These calculated values have been blurred a little, so none is exact

At the approximate HSE06 level, an In vacancy beside Zr at an In site in bixbyite In2O3 (remark: Zr_In–v_In(+2) can rearrange into a lower defect; the host may rearrange around Zr_In–v_In(+2); the host may rearrange around v_In(+1)) shows an association energy for Zr_In(+1) + v_In(+1) → Zr_In–v_In(+2) of -0.18 eV.